Neural-network predictions:

[ML-HSE06] V₂Ru₃Ge (Cmmm): predicted band gap = 0.00 eV
[ML-HSE06] NaCr₄F₇ (P-42m): predicted band gap = 2.57 eV
[ML-HSE06] CuSc₄Nb₅O₂₀ (P2/c): predicted band gap = 2.27 eV
[ML-HSE06] LaBaAsO (R-3m): predicted band gap = 1.36 eV
[ML-HSE06] Cs₃Sr₂PaO₆ (C2/m): predicted band gap = 4.39 eV
[ML-HSE06] ZnScInTe3 (Pnma): predicted band gap = 1.06 eV
[ML-HSE06] Hf₄Ge₃N₂ (C2/m): predicted band gap = 0.00 eV
[ML-HSE06] Lu₂Be₂SiO₇ (P-42₁m): predicted band gap = 6.96 eV
[ML-GW (G0W0 from r2SCAN)] ordered CaSe₀.₈S₀.₂ (Immm): predicted band gap = 3.92 eV
[ML-GW (G0W0 from r2SCAN)] LiGdHf₂O₆ (Imm2): predicted band gap = 6.77 eV
[ML-HSE06] Rb₅DySe₄ (Pmmn) (remark: 4f levels left out): predicted band gap = 3.00 eV
[ML-GW (G0W0 from r2SCAN)] KNaSe (Pnma): predicted band gap = 4.14 eV